Properties predicted by machine learning for possibly hypothetical materials:

We ran ML-HSE06 + spin-orbit coupling on the junction between CdSe$_{1-x}$Te$_x$ (x = 0.6875) and In$_{0.75}$Al$_{0.25}$As$_{0.375}$Sb$_{0.625}$, pseudomorphic on GaSb(001) (remark: this method failed a lab check) and found that its valence-band offset (CdSe$_{0.3125}$Te$_{0.6875}$ minus In$_{0.75}$Al$_{0.25}$As$_{0.375}$Sb$_{0.625}$) is -0.55 eV.

We ran ML-r2SCAN+U on Hf$_2$Mn$_4$SiGe$_3$O$_{18}$ (R32) and found that its enthalpy of formation is -2.46 eV atom⁻¹.